Neither calculated nor measured, every value below is a machine-learned model's estimate of what the named method would find. Some random noise has been added.

With exchange and correlation described by ML-estimated r2SCAN, the bulk-to-interface segregation energy for Te substituting for Si at the plane of contact between amorphous Zr0.7La0.3O1.85 and Si(001) (remark: an idealized interface; a learned potential made the glass) is 0.0 eV.
At the ML-estimated r2SCAN level, the segregation energy (dopant energy at the best interface site minus that inside the semiconductor) for the N interstitial at the HfMo2 (relaxed from COD 1522747)/Si(001) interface (remark: an idealized interface) is -1.2 eV.
We consider the ScSi/Si(111) interface with a single Zr interstitial (remark: an idealized interface), for which the ML-estimated r2SCAN minimum segregation energy (interface minus semiconductor interior, at the most favourable site) is -1.1 eV.
Using ML-estimated r2SCAN, we find that the segregation energy (dopant energy at the best interface site minus that inside the semiconductor) for substitutional Se in the interfacial region of Ni2Si (Co2Si type)/Ge(001) (remark: an idealized interface) is -2.6 eV.
In the case of a substitutional Mg atom at the junction of amorphous La2O3 and Ge(001) (remark: an idealized interface; a learned potential made the glass), the dopant segregation energy (positive if the dopant prefers the semiconductor interior to every interface site) from ML-estimated r2SCAN is about -2.77 eV.
At the ML-estimated r2SCAN level, the interface segregation energy (referenced to the dopant inside the semiconductor, negative if the best interface site attracts it) for the Fe_i defect at the junction of ErSi and Ge(001) (remark: an idealized interface) is -2.2 eV.
The table lists the ML-estimated r2SCAN segregation energy (dopant energy at the best interface site minus that inside the semiconductor) for the N_i defect at the interface of V on Ge(001) (remark: an idealized interface) as -3.3 eV.
